Q: What does ML-r2SCAN+rVV10 and r2SCAN give for PtB2S4O16 in P-1, No. 2?
A: The hole Frohlich coupling is 7.4.

Q: What does ML-r²SCAN give for schiavinatoite (NbBO4)?
A: The hole Frohlich coupling is 1.94.

Q: What does ML-r²SCAN give for Pb2WO4 in C2/m, No. 12?
A: The hole Frohlich coupling is 2.12.

Task: estimate the ML-r2SCAN+rVV10 and r2SCAN result for FrRbTiSe3 in C2/m, No. 12.
Answer: hole Frohlich coupling 4.5

Q: What does ML-r²SCAN give for PrB2O4Br in P-1, No. 2?
A: The hole Frohlich coupling is 5.7.

Q: What does ML-r2SCAN+rVV10 and r2SCAN give for CuInSiS4 in I-4, No. 82?
A: The hole Frohlich coupling is 1.23.

Task: estimate the ML-r²SCAN result for MgBeSe2 in I-42d.
Answer: hole Frohlich coupling 1.10

Task: estimate the ML-r²SCAN result for MgGa2SnN4 in I-42m, No. 121.
Answer: hole Frohlich coupling 1.02

Q: What does ML-r2SCAN+rVV10 and r2SCAN give for SrSi2O2H10 in Fm-3m, No. 225?
A: The hole Frohlich coupling is 4.1.

Task: estimate the ML-r²SCAN result for AlVO4 in Cmcm.
Answer: hole Frohlich coupling 2.52

Q: What does ML-r²SCAN give for BeHgSn2As4 in P-3m1?
A: The hole Frohlich coupling is 0.177.

Task: estimate the ML-r²SCAN result for Cs2Na11La2Rh3F28 in I-4m2.
Answer: hole Frohlich coupling 26.7

Q: What does ML-r²SCAN give for Al3Sn4RhF28 in P3121?
A: The hole Frohlich coupling is 20.8.

Q: What does ML-r2SCAN+rVV10 and r2SCAN give for ordered CaTe0.8Se0.2 in Immm, No. 71?
A: The hole Frohlich coupling is 1.27.

Q: What does ML-r²SCAN give for BaAlGe2BiO8 in Cmce, No. 64?
A: The hole Frohlich coupling is 7.0.

Task: estimate the ML-r2SCAN+rVV10 and r2SCAN result for MgCd5P5Ir2Se4 in Ccc2, No. 37.
Answer: hole Frohlich coupling 0.72

Q: What does ML-r²SCAN give for SrGeAsP in Cc, No. 9?
A: The hole Frohlich coupling is 0.66.

Task: estimate the ML-r2SCAN+rVV10 and r2SCAN result for dibismuth tritelluride in P-3m1, No. 164.
Answer: hole Frohlich coupling 0.45

Q: What does ML-r2SCAN+rVV10 and r2SCAN give for ordered Ce2Te1.5Se1.5 in Cm, No. 8?
A: The hole Frohlich coupling is 4.1.

Q: What does ML-r²SCAN give for Ca3SnSe4 in Pmmm, No. 47?
A: The hole Frohlich coupling is 1.83.

Task: estimate the ML-r²SCAN result for Ra3WO6 in R-3, No. 148.
Answer: hole Frohlich coupling 7.3

Task: estimate the ML-r²SCAN result for Na6Pu3Cu8P2S18 in C2/m.
Answer: hole Frohlich coupling 2.03

Task: estimate the ML-r²SCAN result for Sr2Bi2O2Se3 in C2/m.
Answer: hole Frohlich coupling 1.66

Task: estimate the ML-r²SCAN result for YZr3O3N3 in I213, No. 199.
Answer: hole Frohlich coupling 2.31

Task: estimate the ML-r2SCAN+rVV10 and r2SCAN result for BaAg2ZrS4 in I222, No. 23.
Answer: hole Frohlich coupling 1.24

Task: estimate the ML-r²SCAN result for BaPoV2O8 in C2/m.
Answer: hole Frohlich coupling 6.5

Q: What does ML-r²SCAN give for LiInS2 in Pna21?
A: The hole Frohlich coupling is 1.70.

Q: What does ML-r²SCAN give for Fe3PdBr3ClO2 in Pbcn, No. 60?
A: The hole Frohlich coupling is 4.0.

Task: estimate the ML-r²SCAN result for diyttrium tritelluride in P21/m, No. 11.
Answer: hole Frohlich coupling 1.01

Task: estimate the ML-r²SCAN result for silver bismuth ditelluride in C2/c, No. 15.
Answer: hole Frohlich coupling 0.39

Task: estimate the ML-r²SCAN result for Sr2Sb2O2S3 in C2/m.
Answer: hole Frohlich coupling 2.18